Calculated results with some random noise added

Task: estimate the approximate HSE06 result for a vacancy on the O site paired with the Si vacancy in low quartz (SiO2) (remark: a lower state of v_O–v_Si(+2) may be missing; v_O–v_Si(+2) may not be converged).
Answer: fixed-charge binding energy for v_O(+2) + v_Si(0) → v_O–v_Si(+2) 3.72 eV

Q: What does approximate HSE06 give for Sr at a site normally held by Hf immediately neighbouring an empty O lattice site in o-HfO2 (space group Pca21) (remark: the host may rearrange around Sr_Hf–v_O(+2); the host may rearrange around Sr_Hf(+2))?
A: The binding energy evaluated at the host's own trapped hole's level is 0.14 eV.